{"compound": "monoclinic LiTiCl5", "space_group": "C2/c, #15", "method": "ML-r2SCAN", "hole mass [m_e]": 2.70}
{"compound": "orthorhombic Y2Zr3Ta2Sb8Os2Pt5", "space_group": "Imm2, #44", "method": "ML-r2SCAN", "hole mass [m_e]": 1.19}